# Output of a DFT surrogate for materials that may not exist

When AgTe3O6F (R-3) is calculated with ML-r2SCAN, the electron effective mass m* is 1.74 m₀. When C17H15BrO2S (P-1) is calculated with ML-r²SCAN+rVV10, the electron effective mass m* is 6.7 m₀. We ran ML-r2SCAN on Cu4CdMgSn2S8 (P-42m) and found that its electron effective mass m* is 0.138 m₀. When CuTh2(PO4)3 (C2/c) is calculated with ML-r2SCAN, the electron effective mass m* is 7.8 m₀. When Mg4GeS5 (I4) is calculated with ML-r²SCAN+rVV10, the electron effective mass m* is 0.38 m₀. We ran ML-r2SCAN on Rb4Cs2Cl6F3 (P2_1/c) and found that its electron effective mass m* is 22.7 m₀. When TlReSeCl (P3m1) is calculated with ML-r²SCAN+rVV10, the electron effective mass m* is 0.92 m₀. When Mn5CrO12 (C2/m) is calculated with ML-r²SCAN+U, the electron effective mass m* is 4.6 m₀. We ran ML-r²SCAN+rVV10 on Na3Tl3MgBr8 (R-3m) and found that its electron effective mass m* is 0.55 m₀. We ran ML-r2SCAN on Li3In(PO4)2 (C2/m) and found that its electron effective mass m* is 0.61 m₀. When potassium cerium hafnium sulfide (K2Ce2HfS6) (C2/m) is calculated with ML-r²SCAN+rVV10, the electron effective mass m* is 1.21 m₀. When actinium beryllium oxide (Ac2BeO4) (P2_1/c) is calculated with ML-r2SCAN, the electron effective mass m* is 0.75 m₀.